Machine-learning estimates, not calculations

## diamond (C), S in place of one C atom beside F replacing a C atom
ML-predicted HSE06 results
remark: shallow levels aren't counted
transition level above valence band (+3/+2): 0.03 eV

## β-Si3N4, Ga occupying one Si site immediately neighbouring one Li atom in an interstitial position
estimated HSE06 results
binding energy (positive if they attract) (Ga_Si(-1) + Li_i(+1) → Ga_Si–Li_i(0)): 0.81 eV

## germanium, arsenic at a germanium site paired with a chlorine interstitial
ML-predicted HSE06 results
remark: shallow levels aren't counted
distance of the +1/0 level below the conduction band: 0.42 eV

## TiO2, Re_Ti bound to a nearest-neighbour Ti vacancy [-1], rutile
ML-HSE06 results
migration barrier: 2.73 eV

## β-Ga2O3 (C2/m), nearest-neighbour pair of a single Ga interstitial and a vacant O site
ML-predicted HSE06 results
binding energy evaluated at the host's own trapped hole's level: -1.46 eV

## alpha-quartz SiO2 (P3221), Sb at a site normally held by Si with a single Ga atom replacing Si as its nearest neighbour
surrogate HSE06 results
remark: shallow levels aren't counted
ε(+1/0) above the valence band maximum: 0.58 eV

## Hf0.5Zr0.5O2 in hafnia's polar orthorhombic form, with Hf and Zr in alternate (001) planes, complex of Fe in place of one Zr atom and substitutional Na on the Zr sublattice
ML-estimated HSE06 results
remark: shallow levels aren't counted
charge transition level (-4/-5) below the conduction band minimum: 1.82 eV

## h-BN (P63/mmc), nearest-neighbour configuration of B on the N sublattice and substitutional Br on the N site
surrogate HSE06 results
remark: shallow levels aren't counted
distance of the 0/-1 level below the conduction band: 0.75 eV

## Al2O3 (R-3c), -5 state of Cu_Al bound to a nearest-neighbour Al vacancy, corundum
ML-predicted r2SCAN results
migration barrier: 2.24 eV

## diamond cubic Si, P-on-Si substitution and a single Co interstitial on neighbouring sites
surrogate HSE06 results
remark: shallow levels aren't counted
+1/0 transition level relative to the CBM (downward): 0.29 eV

## TaN (P-6m2), Li_Ta–V_Ta pair, WC-type
ML-estimated r2SCAN results
diffusion barrier: 2.8 eV

## bixbyite Sc2O3, interstitial Ni and the Sc monovacancy side by side
surrogate HSE06 results
remark: shallow levels aren't counted
thermodynamic charge transition level (-1/-2) from the valence band: 3.33 eV

## ZrO2 (P42/nmc), interstitially diffusing Ag [+2], tetragonal
surrogate r2SCAN results
migration barrier: 1.91 eV

## MgO (Fm-3m), Sn substituting for Mg and the Ti-on-Mg substitution on neighbouring sites
ML-estimated HSE06 results
binding energy (positive if they attract) (Fermi level at the valence band's top): -1.73 eV

## wurtzite BeO, Hf_Be-Cr_i pair
ML-HSE06 results
remark: shallow levels aren't counted
+2/+1 charge-state transition energy above the VBM: 5.93 eV

## SiGe, ordered as zinc blende (the real alloy is random), Be atom occupying a Ge site paired with Sn on the Ge site
ML-estimated HSE06 results
neutral-state association energy: 0.04 eV

## bulk 2H-MoS2, +1 state of mobile interstitial I
surrogate r2SCAN results
energy barrier for diffusion (excluding formation): 0.71 eV

## ZnSe, Mn in interstitial configuration in charge state +2, zinc-blende
ML-r2SCAN results
migration barrier: 0.57 eV

## wurtzite AlN, Ga on N's site next to Zn on Al's site
surrogate HSE06 results
reaction energy gain for Ga_N(+4) + Zn_Al(0) → Ga_N–Zn_Al(+4): 2.83 eV

## zinc-blende GaAs (F-43m), nearest-neighbour pair of one Be atom in place of a host Ga atom and one P atom in place of a host Ga atom
ML-estimated HSE06 results
binding energy when E_F lies at mid-gap: 0.53 eV

## zinc-blende GaSb, Be_Ga-O_Sb pair
estimated HSE06 results
pair binding energy (Be_Ga(-1) + O_Sb(-1) → Be_Ga–O_Sb(-2)): 0.12 eV

## monoclinic HfO2, F on the O sublattice paired with substitutional Nb on the Hf site at nearest-neighbour distance
estimated HSE06 results
remark: shallow levels aren't counted
0/-2 thermodynamic level (from VBM): 5.67 eV

## sinoite (Si2N2O), Nb_Si substitution beside substitutional B on the Si sublattice
ML-estimated HSE06 results
complex binding energy, B_Si(-1) + Nb_Si(+1) → B_Si–Nb_Si(0): 1.13 eV

## InGaAs2 (P-4m2), Mn migration by the interstitial mechanism, ordered zinc-blende, charge +3
surrogate HSE06 results
hopping barrier for long-range diffusion: 0.91 eV

## bulk 2H-WSe2, niobium replacing a tungsten atom beside a lutetium atom occupying a tungsten site
ML-estimated HSE06 results
binding energy (positive if they attract) (between neutral defects): 0.61 eV

## wurtzite GaN, complex of a single As atom replacing N and the As-on-Ga substitution at nearest-neighbour separation
estimated HSE06 results
remark: shallow levels aren't counted
position of the +2/0 level above the VBM: 2.35 eV

## bixbyite In2O3, substitutional Ca on the In site next to a vacancy left by a missing In atom
surrogate HSE06 results
complex binding energy with E_F at the host's own trapped hole's level: 1.15 eV

## Cu2O, interstitial Ag with charge +2, cuprite
ML-predicted r2SCAN results
migration barrier: 0.44 eV

## 3C-GaP, Br_P-V_P pair
estimated HSE06 results
binding energy of the neutral pair: 1.92 eV

## 4H-SiC, first-neighbour pair formed by the Si vacancy and the In_Si substitutional defect
surrogate HSE06 results
remark: shallow levels aren't counted
transition level above valence band (-3/-4): 3.03 eV

## hexagonal La2O3, single As atom replacing La immediately neighbouring an extra Cu atom between lattice sites
surrogate HSE06 results
remark: shallow levels aren't counted
E(-1/-3) − E_VBM: 4.24 eV

## rutile SnO2, Al on Sn's site next to K on Sn's site
ML-HSE06 results
remark: shallow levels aren't counted
+1/0 charge-state transition energy above the VBM: 0.51 eV